Q: What does ML-r²SCAN give for La18.7Si14.8Ta2.5O64 glass (remark: a learned potential made the glass)?
A: The static dielectric constant is 15.5.

Task: estimate the ML-r²SCAN result for the (010) surface of Zr5Au2P2 (Cmce).
Answer: work function 4.11 eV